ML estimates for real and hypothetical materials:

With an ML model of a dielectric-dependent hybrid + SOC, we obtain for the La₀.₅Bi₀.₅Sc₀.₅In₀.₅O₃–bismuth scandate heterointerface grown on La₀.₅Bi₀.₅Al₀.₅Sc₀.₅O₃(001) (remark: this method failed a lab check) a hole barrier from the first layer into the second of -0.10 eV.